Neural-network predictions for real and hypothetical materials.

amorphous Sb32Ge31Se37
functional: ML-r²SCAN+rVV10
remark: a learned potential made the glass
density: 5.3 g/cm³

amorphous Mo66Ni27P7
functional: ML-r²SCAN
remark: a learned potential made the glass
density: 9.6 g/cm³